Surrogate-model predictions

Cu15Si4(100) (I-43d)/CaIr2P2(10-10) (P3221) junction; estimated r2SCAN+rVV10 (remark: this method failed a lab check: work of separation); work of separation 2.08 J/m²
BaZrO3(100) (Pm-3m)/RuP2(101) (Pnnm) junction; estimated r2SCAN+rVV10; work of separation 1.63 J/m²
TaB2(10-11) (P6/mmm)/InNbO4(110) (P2/c) junction; estimated r2SCAN+rVV10 (remark: this method failed a lab check: work of separation); work of separation 1.45 J/m²
Pnma Ni2Ge(101) on P4/mmm TiAl(001); estimated r2SCAN+rVV10; work of separation 4.21 J/m²